| formula | symmetry | theory | result |
|---|---|---|---|
| Ta3AgFe2 | F-43m | ML-r²SCAN | elastic constant (C12) 137 GPa |
| SrPtF6 | P-31c | ML-r²SCAN | Young's modulus 23.4 GPa |